Estimates, from a fitted model

Columns: ML-estimated refractive index; ML-estimated high-frequency dielectric constant
Ca0.9Sr0.1Al2Si6H10O21 = 1.53 2.3
Cs3Sb1.94Bi0.06I9 = 2.69 5.8
KGdTa2O7 = 2.02 4.0
Rb3Na2Ni4F13 = 1.47 2.1
K0.88Ti3.27Fe0.73O8 = 2.18 4.5
Ba3Al2O5F2 [I4/mmm] = 1.77 3.1
CaSi2(YO4)2 = 1.75 3.1
K2CaSiO4 = 1.60 2.6
BaLiBr3 = 1.84 3.4
Rb3Na3Al2I12 = 1.82 3.2
Ba0.33Cd0.4328Mn0.1082Sr0.129F2 = 1.52 2.3
Nb2F4O3 = 1.88 3.6
LiGaSeO = 2.12 4.4
Sr4Pr2AuCl17 = 1.78 3.2
Y0.6Ho0.4AgS2 = 2.58 6.4
Zn0.986S0.3775Te0.3775Sb0.259 = 2.88 7.8
Eu2Fe3Si3O12 = 1.92 3.8
Na4CoMo4O15 = 1.85 3.4
SPdO3 = 1.99 3.9
CdAg6Se4 = 2.91 10
Sr3Co2Ge3O12 = 1.87 3.5
RbBrCl2 = 1.69 3.0
Er3Ga5S12 = 2.44 5.8
Gd2GeO4 = 2.07 4.4
NaFeTe2S6 = 2.89 7.7
Ba3Al2H12O12 = 1.63 2.7
HoBr3O9 = 1.82 3.5
Na3NdBr6 = 1.72 3.0
Rb2Co2S1.23W1.77O12 = 1.80 3.2
Zn2CuP2O8 = 1.72 3.0
Ca3PO6 = 1.70 3.0
As4O4 = 2.08 4.3